Learned estimates of DFT results for possibly hypothetical materials (not first-principles results).

AlAs (P63mc), (21-30) surface / ML-r2SCAN+rVV10 / surface energy per unit area 0.89 J m-2
ZrW2Se8 (111) (P2/c, monoclinic) / ML-r2SCAN / surface energy per unit area 0.15 J m-2
Rb2NaIrCl6 (0001) (P-3m1, trigonal) / ML-r2SCAN+rVV10 / surface energy per unit area 0.20 J m-2
In2Ti9N8 (10-11) (P-3m1, trigonal) / ML-r2SCAN / surface energy per unit area 1.70 J m-2
SrNdCuSe3 (102) (Pnma, orthorhombic) / ML-r2SCAN / surface energy per unit area 0.53 J m-2
Mg13Fe2O16 (110) (C2/m, monoclinic) / ML-r2SCAN / surface energy per unit area 1.38 J m-2
NiBe2 (10-12) (P6_3/mmc, hexagonal) / ML-r2SCAN / surface energy per unit area 2.60 J m-2
NaHfSiGeS6 (100) (P-1, triclinic) / ML-r2SCAN / surface energy per unit area 0.15 J m-2
Dy2GeS5 (031) (Pbam, orthorhombic) / ML-r2SCAN / surface energy per unit area 0.58 J m-2
Mg2Sc3Zn3Cd8 (P4/mmm), (112) surface / ML-r2SCAN / surface energy per unit area 1.00 J m-2
SrNi2As2 (103) (I4/mmm, tetragonal) / ML-r2SCAN / surface energy per unit area 0.61 J m-2
iron (10-17) (R-3m, rhombohedral) / ML-r2SCAN+D4 / surface energy per unit area 2.49 J m-2
TiNbSe4 (111) (C2/m, monoclinic) / ML-r2SCAN+rVV10 / surface energy per unit area 0.35 J m-2
MgRh2IrO6 (R3), (2-1-13) surface / ML-r2SCAN / surface energy per unit area 1.71 J m-2
LuCu2Ga2 (11-20) (P-3m1, trigonal) / ML-r2SCAN / surface energy per unit area 1.35 J m-2
Ta2ReB2 (301) (P4/mbm, tetragonal) / ML-r2SCAN / surface energy per unit area 3.66 J m-2